## NbBeW4Mo2 (I4mm)
ML-r2SCAN meta-GGA results
L* (CIELAB colour): 80.2

## YF₃ (yttrium(III) fluoride) (P3̄c1), (0001) face, from the bulk band edges
ML-HSE06 hybrid DFT results
E_vac − E_CBM: 0.82 eV

## N2F (C2/m)
ML-r²SCAN+SOC results
valence-band spin-splitting coefficient α: 0.0000 eV Å

## PdZrTeO₆ (P3̄1c)
ML-r2SCAN meta-GGA results
ΘD: 424 K

## Mg₂TaN₃ (P2₁2₁2)
ML-r2SCAN meta-GGA results
κph,min: 1.30 W/m·K

## BaAu2F8 (I422)
ML-r2SCAN meta-GGA results
vibrational Helmholtz energy A_vib at 200 K: 22.2 meV per atom

## P17H16BrClN2Pt (P-1)
ML-r²SCAN+rVV10 results
estimated band gap including spin-orbit coupling: 1.34 eV

## Sc₆MgSn (P4/mmm)
ML-r2SCAN meta-GGA results
imaginary part of the interband dielectric function at 2 eV: 13.1